About these data: all values are estimated by a machine-learned model of the named method and are neither calculated nor measured. Some random noise has been added.

Applied to one Cu atom in an interstitial position at the molybdenum/germanium (001) interface (remark: an idealized interface), ML-estimated DFT-r2SCAN gives the segregation energy (energy change on moving the dopant from inside the semiconductor to its most stable interface site) as -1.52 eV.
Note that the ML-estimated DFT-r2SCAN interface segregation energy (lowest-energy interface site minus semiconductor bulk site) for the gadolinium monosilicide (FeB type)/SiGe (001) interface with the Sn_Si substitutional defect (remark: an idealized interface) is -0.6 eV.
Question: For Sn on a host lattice site at the plane of contact between lanthanum monogermanide (relaxed from COD 7222537) and silicon (111) (remark: an idealized interface), what is the dopant segregation energy in ML-estimated DFT-r2SCAN? Answer: about -0.4 eV.
Result for one O atom in an interstitial position at the plane of contact between calcium monosilicide (CrB type) and silicon (110) (remark: an idealized interface), ML-estimated DFT-r2SCAN level, dopant segregation energy: -2.51 eV.
Turning to a single Fe interstitial in the interfacial region of tungsten disilicide/germanium (110) (remark: an idealized interface), the ML-estimated DFT-r2SCAN segregation energy (dopant energy at the best interface site minus that inside the semiconductor) amounts to -3.4 eV.
ML-estimated DFT-r2SCAN | substitutional S on the Ge site at the plane of contact between scandium and germanium (111) (remark: an idealized interface) | energy of segregation (dopant at the optimal interface site minus dopant in the semiconductor) | about -4.2 eV
If you need the interfacial segregation energy for a substitutional B atom at the buried interface of tantalum-covered SiGe (001) (remark: an idealized interface), ML-estimated DFT-r2SCAN gives -0.9 eV.
With ML-estimated DFT-r2SCAN, the interface segregation energy (lowest-energy interface site minus semiconductor bulk site) for an extra Co atom between lattice sites at the plane of contact between vanadium and silicon (110) (remark: an idealized interface) is -1.9 eV.
ML-estimated DFT-r2SCAN | the Y$_5$Si$_3$/germanium (001) interface with Zr at an interstitial site (remark: an idealized interface) | segregation energy (negative when the best interface site is more stable than a site inside the semiconductor) | -3.1 eV
Q: What is the ML-estimated DFT-r2SCAN segregation energy (energy change on moving the dopant from inside the semiconductor to its most stable interface site) for Hf$_{0.6}$Mg$_{0.4}$O$_{1.6}$ on silicon (001) with one C atom in place of a host Si atom at the interface (remark: an idealized interface; a learned potential made the glass)? A: -1.15 eV.
For S on a host lattice site at the interface of platinum (fcc) on silicon (110) (remark: an idealized interface), ML-estimated DFT-r2SCAN gives the interface segregation energy (lowest-energy interface site minus semiconductor bulk site) as -2.3 eV.
Our ML-estimated DFT-r2SCAN estimate of the segregation energy for a single vanadium interstitial at the junction of YPt$_2$ and silicon (001) (remark: an idealized interface) is -1.6 eV.
This section concerns Mn at an interstitial site at the interface of Lu$_3$Si$_5$ on germanium (110) (remark: an idealized interface), whose interface segregation energy (referenced to the dopant inside the semiconductor, negative if the best interface site attracts it) in ML-estimated DFT-r2SCAN is about -3.09 eV.
Result for interstitial Ti at the boundary between silicon (111) and a film of PtIn$_2$ (remark: an idealized interface), ML-estimated DFT-r2SCAN level, segregation energy (minimum dopant energy over interface sites minus its energy within the semiconductor): about -1.73 eV.
